# Neural-network predictions for known or invented materials

ML-r2SCAN+U and HSE06 run on magnesium calcium manganese oxide MgCa3Mn2O8 (space group Pmc21, No. 26) finished: ε(0) = 19.1
ML-HSE06+SOC run on InxAl1−xN (x = 0.0625)/GaN heterojunction, strained to GaN (10−10) (remark: this method failed a lab check) finished: band offset VBM(In0.0625Al0.9375N) − VBM(GaN) = -0.54 eV